Rough figures, taken from calculations and perturbed at random.

For the Ru–vacancy pair moving on the Nb sublattice in bcc Nb, the vacancy–solute binding energy (positive values indicate attraction) expected from approximate DFT (r2SCAN) is 0.25 eV.
In the approximate DFT (r2SCAN) description of Sn migration by the vacancy mechanism in Au (Fm-3m, fcc, on Au's site, paired with a vacancy of Au), the vacancy–solute binding energy (positive values indicate attraction) is about 0.2 eV.
Density functional theory with approximate DFT (r2SCAN) puts the vacancy–solute binding energy (positive values indicate attraction) for Mn migration by the vacancy mechanism in Pt (Fm-3m, fcc, on Pt's site, paired with a vacancy of Pt) (remark: In r2SCAN the guest polarises the host, so that the supercell has 16 Bohr magnetons at the lowest form, and 8 at the saddle) at 0.0 eV.
This section concerns the Ge–vacancy pair moving on the Ni sublattice in fcc Ni, whose vacancy–solute binding energy (positive values indicate attraction) in approximate DFT (r2SCAN) is 0.2 eV.
In approximate DFT (r2SCAN), the vacancy–solute binding energy (positive values indicate attraction) associated with the Sn–vacancy pair moving on the Ir sublattice in fcc Ir is about 0.4 eV.
Approximate DFT (r2SCAN) predicts the vacancy–solute binding energy (positive values indicate attraction) for the Mn–vacancy pair moving on the Mo sublattice in bcc Mo to be about 0.17 eV.
In the case of the Si–vacancy pair moving on the Au sublattice in fcc Au, the vacancy–solute binding energy (positive values indicate attraction) from approximate DFT (r2SCAN) is about 0.28 eV.
If you need the vacancy–solute binding energy (positive values indicate attraction) for the Pd–vacancy pair moving on the W sublattice in bcc W, approximate DFT (r2SCAN) gives about 0.63 eV.
